ML estimates for real and hypothetical materials (not calculations).

With ML-r2SCAN, we obtain for the (211) face of Ba$_{4}$AlGe$_{3}$ [Pmm2] a WF of 2.44 eV.
With ML-r2SCAN, we obtain for Rb$_{2}$Pt$_{3}$S$_{4}$ [Fddd] a shear modulus G of 10.3 GPa.
With ML-r2SCAN, from the Fermi surface, we obtain for PdCd2Ga [P63/mmc] an average unscreened plasma frequency of 6.27 eV.
Calculations on monolayer InSe on NbC(100) with ML-r2SCAN+rVV10 with HSE06 band edges (remark: this method failed a lab check) yield an electron injection barrier of -0.02 eV.
Calculations on Ba$_{2}$AgAsS [P6$_{3}$] with ML-r2SCAN+rVV10 yield a hole effective mass m$_{p}$* of 0.47 mₑ.
With an ML model of a dielectric-dependent hybrid with spin–orbit coupling, we obtain for K0.5Ag0.5NbO3/LaSc0.75Lu0.25O3 on Ca0.5Pb0.5HfO3(001) (remark: this method failed a lab check) a conduction band step from K$_{0.5}$Ag$_{0.5}$NbO$_{3}$ to LaSc$_{0.75}$Lu$_{0.25}$O$_{3}$ of 3.34 eV.
Calculations on Tl4Cu3AuS14Se2 [P1] with ML-r2SCAN yield a r2SCAN electronic dielectric constant of 8.5.
Calculations on the BaGe$_{0.5}$Ti$_{0.5}$O$_{3}$/Sr$_{0.5}$Ba$_{0.5}$TiO$_{3}$ heterojunction on a (001) K$_{0.5}$Ag$_{0.5}$Ta$_{0.75}$Sb$_{0.25}$O$_{3}$ substrate with an ML model of a dielectric-dependent hybrid with spin–orbit coupling (remark: this method failed a lab check) yield a conduction band step from BaTi$_{0.5}$Ge$_{0.5}$O$_{3}$ to Ba$_{0.5}$Sr$_{0.5}$TiO$_{3}$ of -0.88 eV.